Rough figures, taken from calculations and perturbed at random.

The value we adopt for the approximate r2SCAN meta-GGA lowest site segregation energy ΔE_seg of Se in hcp Co at 600 K is -0.25 eV.
For the lowest site segregation energy ΔE_seg of B in Mo at 600 K, approximate r2SCAN meta-GGA yields -4.04 eV.
Note on Mo-doped Ni at 400 K: lowest site segregation energy ΔE_seg with approximate r2SCAN meta-GGA is about -0.2 eV.
For B in Ag at 900 K, the lowest site segregation energy ΔE_seg expected from approximate r2SCAN meta-GGA is about -0.50 eV.
Q: What is the approximate r2SCAN meta-GGA lowest site segregation energy ΔE_seg for vanadium-doped W at 850 K? A: about 0.12 eV.
Q: What is the approximate r2SCAN meta-GGA lowest site segregation energy ΔE_seg for Al in Mo at 650 K? A: -0.21 eV.
If you need the lowest site segregation energy ΔE_seg for Cl-doped Pt at 450 K, approximate r2SCAN meta-GGA gives -1.52 eV.
Going by approximate r2SCAN meta-GGA, the lowest site segregation energy ΔE_seg for P-doped Al at 800 K should be -0.9 eV.
The entry for O-doped W at 700 K records the approximate r2SCAN meta-GGA lowest site segregation energy ΔE_seg as -3.69 eV.
Estimated lowest site segregation energy ΔE_seg for vanadium in hcp Co at 850 K (approximate r2SCAN meta-GGA): about -0.35 eV.
The approximate r2SCAN meta-GGA prediction for the lowest site segregation energy ΔE_seg of In in Mo at 750 K is -1.24 eV.
Q: What is the approximate r2SCAN meta-GGA lowest site segregation energy ΔE_seg for Ca-doped Au at 900 K? A: about -0.71 eV.
System: Ta in hcp Co at 800 K; functional: approximate r2SCAN meta-GGA; lowest site segregation energy ΔE_seg: about -0.35 eV.
Q: What is the approximate r2SCAN meta-GGA lowest site segregation energy ΔE_seg for Ni-doped Co at 400 K? A: about -0.05 eV.
The approximate r2SCAN meta-GGA functional places the lowest site segregation energy ΔE_seg for Hf-doped Ru at 550 K at about -0.78 eV.
For reference, the approximate r2SCAN meta-GGA lowest site segregation energy ΔE_seg for Mo-doped Ni at 400 K is -0.3 eV.
Entry for Au-doped Co at 550 K: approximate r2SCAN meta-GGA lowest site segregation energy ΔE_seg = about -1.3 eV.
